ML-r²SCAN gives Ca2ZnN2 (space group I4/mmm) a B of 83 GPa.